Surrogate-model predictions

| Crystal | Symmetry | System | Theory | Result |
|---|---|---|---|---|
| wurtzite AlN | - | Ba on Al's site next to interstitial Fe | estimated HSE06 | stabilization energy of the pair in Ba_Al(0) + Fe_i(+2) → Ba_Al–Fe_i(+2) 1.42 eV |
| wurtzite GaN | P63mc | Ge on Ga's site next to interstitial O | ML-HSE06 | energy released by the reaction Ge_Ga(+1) + O_i(0) → Ge_Ga–O_i(+1) 0.06 eV |